{"compound": "trigonal YCr(PO4)2", "space_group": "#164", "method": "ML-r²SCAN+U", "remark": "without LO-TO splitting", "ω_max(Γ) [cm^-1]": 1194}
{"compound": "Ba8Rh3In4N5", "space_group": "Immm", "method": "ML-HSE06 hybrid DFT", "estimated band gap [eV]": 0.00}
{"compound": "rhombohedral V3SnSi(0001)", "space_group": "#166", "method": "ML-RPBE", "OOH adsorption energy (RPBE) [eV]": 2.36}
{"compound": "orthorhombic Th2PtO6", "space_group": "#60", "system": "point defect H_{i}", "method": "ML-HSE06 hybrid DFT", "remark": "further charges may be stable", "trap level Et − Ev (+/0) [eV]": 2.41}